Estimates only: a machine-learned model predicted what each named method would give, and no value below is a calculation or measurement. Some random noise has been added.

Next is the bismuth-nitrogen pair (Bi_{W}–N_{i}) in tungstenite (WS2) (P6_3/mmc), where surrogate HSE06 hybrid DFT puts the binding energy (positive if bound) for neutral defects at about 0.8 eV.
Using surrogate HSE06 hybrid DFT, we find that the binding energy (positive if they attract) (between neutral defects) for Si on Ga's site next to interstitial Sc in zinc-blende GaSb (F-43m) is 0.07 eV.
The surrogate HSE06 hybrid DFT value of the association energy for neutral pair from neutral constituents (isolated defects minus complex) for the Al_W–Cu_i center in 2H-WSe2 is 1.1 eV.
Property: E_b (neutral pair from neutral constituents, positive means attraction); system: Mn at an interstitial site next to Cl at an interstitial site (Mn_i–Cl_i) in zinc-blende cadmium telluride; surrogate HSE06 hybrid DFT value: about 2.0 eV.
Using surrogate HSE06 hybrid DFT, we find that the pair binding energy for neutral pair from neutral constituents (positive = bound) for Ag on La's site next to S on O's site in hexagonal La2O3 (P-3m1) is about 0.5 eV.
